{"formula": "ZrNF", "sg": "P21/c", "case": "at 300 K", "xc": "ML-r²SCAN", "isotopically pure lattice thermal conductivity [W/(m K)]": 6.6}
{"formula": "Hg₃AlAsSe₃", "sg": "Pmm2, No. 25", "case": "temperature: 300", "xc": "ML-r²SCAN", "mean lattice thermal conductivity with one isotope of each element at 300 K by the Boltzmann equation in r2SCAN [W/(m K)]": 0.45}
{"formula": "Rb₂PbO₃", "sg": "Cmc2₁, No. 36", "xc": "ML-r²SCAN", "mean lattice thermal conductivity with one isotope of each element at 300 K by the Boltzmann equation in r2SCAN [W/(m K)]": 1.19}
{"formula": "C₂H₆OSe", "sg": "P1̄, No. 2", "case": "T = 300 K", "xc": "ML-r²SCAN", "isotopically pure lattice thermal conductivity [W/(m K)]": 1.53}
{"formula": "NaSc₂AsS₂", "sg": "Fdd2, No. 43", "xc": "ML-r²SCAN", "mean lattice thermal conductivity with one isotope of each element at 300 K by the Boltzmann equation in r2SCAN [W/(m K)]": 4.0}
{"formula": "ZnGa₂SnAs₄", "sg": "I4̄, No. 82", "xc": "ML-r²SCAN+rVV10", "mean lattice thermal conductivity with one isotope of each element at 300 K by the Boltzmann equation in r2SCAN [W/(m K)]": 21.8}
{"formula": "Rb₄La₃CeSe₈", "sg": "R3̄m, No. 166", "case": "T = 300 K", "xc": "ML-r²SCAN+rVV10", "isotopically pure lattice thermal conductivity [W/(m K)]": 2.59}
{"formula": "Hf₇Pt₈Sn₄Sb₄", "sg": "I4̄m2, No. 119", "case": "temperature: 300", "xc": "ML-r²SCAN", "mean lattice thermal conductivity with one isotope of each element at 300 K by the Boltzmann equation in r2SCAN [W/(m K)]": 10.0}
{"formula": "Mg₃BeSe₄", "sg": "Fdd2, No. 43", "case": "temperature: 300", "xc": "ML-r²SCAN", "mean lattice thermal conductivity with one isotope of each element at 300 K by the Boltzmann equation in r2SCAN [W/(m K)]": 12.0}
{"formula": "Cs₂CdSnSe₄", "sg": "Pca2₁, No. 29", "case": "temperature: 300", "xc": "ML-r²SCAN+rVV10", "mean lattice thermal conductivity with one isotope of each element at 300 K by the Boltzmann equation in r2SCAN [W/(m K)]": 0.38}
{"formula": "Sr₄LiIn₂AgAs₄H₄", "sg": "P4̄m2, No. 115", "case": "temperature: 300", "xc": "ML-r²SCAN", "mean lattice thermal conductivity with one isotope of each element at 300 K by the Boltzmann equation in r2SCAN [W/(m K)]": 1.78}
{"formula": "ZrF₄·3H₂O", "sg": "P1̄, No. 2", "case": "T = 300 K", "xc": "ML-r²SCAN+rVV10", "isotopically pure lattice thermal conductivity [W/(m K)]": 1.81}
{"formula": "InCrSbO₆", "sg": "P4₂nm, No. 102", "case": "T = 300 K", "xc": "ML-r²SCAN+U", "isotopically pure lattice thermal conductivity [W/(m K)]": 12.4}
{"formula": "Ac₉La₃Cl₁₅O₈F₅", "sg": "Pmmm, No. 47", "case": "T = 300 K", "xc": "ML-r²SCAN", "isotopically pure lattice thermal conductivity [W/(m K)]": 1.91}
{"formula": "LuNbSi2O8", "sg": "I-4m2", "case": "at 300 K", "xc": "ML-r²SCAN", "isotopically pure lattice thermal conductivity [W/(m K)]": 13.3}
{"formula": "Mg15Ga2SnTe16S3", "sg": "I-43m", "case": "temperature: 300", "xc": "ML-r²SCAN+rVV10", "mean lattice thermal conductivity with one isotope of each element at 300 K by the Boltzmann equation in r2SCAN [W/(m K)]": 2.12}
{"formula": "Cs₆LiTl₅Sn₇", "sg": "P2₁/c, No. 14", "xc": "ML-r²SCAN+rVV10", "mean lattice thermal conductivity with one isotope of each element at 300 K by the Boltzmann equation in r2SCAN [W/(m K)]": 0.240}
{"formula": "HfC", "sg": "F-43m", "case": "temperature: 300", "xc": "ML-r²SCAN+rVV10", "mean lattice thermal conductivity with one isotope of each element at 300 K by the Boltzmann equation in r2SCAN [W/(m K)]": 194}
{"formula": "Rh₂MgPdO₆", "sg": "P2₁/c, No. 14", "case": "T = 300 K", "xc": "ML-r²SCAN", "isotopically pure lattice thermal conductivity [W/(m K)]": 18.6}
{"formula": "BiCoSO₆", "sg": "P3̄1c, No. 163", "case": "T = 300 K", "xc": "ML-r²SCAN+U", "isotopically pure lattice thermal conductivity [W/(m K)]": 7.1}
{"formula": "K2Sn2Se3", "sg": "P213", "case": "at 300 K", "xc": "ML-r²SCAN", "isotopically pure lattice thermal conductivity [W/(m K)]": 0.33}
{"formula": "In2AlAsSe3", "sg": "P1", "case": "temperature: 300", "xc": "ML-r²SCAN", "mean lattice thermal conductivity with one isotope of each element at 300 K by the Boltzmann equation in r2SCAN [W/(m K)]": 5.2}
{"formula": "InSnO₃", "sg": "P3̄1m, No. 162", "xc": "ML-r²SCAN", "mean lattice thermal conductivity with one isotope of each element at 300 K by the Boltzmann equation in r2SCAN [W/(m K)]": 17.5}
{"formula": "BaAlInSe3", "sg": "P21/m", "case": "at 300 K", "xc": "ML-r²SCAN+rVV10", "isotopically pure lattice thermal conductivity [W/(m K)]": 0.81}